A fitted model's guesses for materials that may not exist (not first-principles results):

[ML-r2SCAN] Ti5Pd4P4 in P-31m: mean sound speed = 3.51 km/s
[ML-r2SCAN+rVV10] ZrMgCd2S5 in Cmc2_1, at T = 300 K: frequency below which heat is carried (50%) = 36.9 cm-1
[ML-r2SCAN] MgKBr3 in Pbcm: universal anisotropy index = 0.32
[ML-HSE06] Li2Na2GeO4 in C2/m: predicted least direct gap = 5.15 eV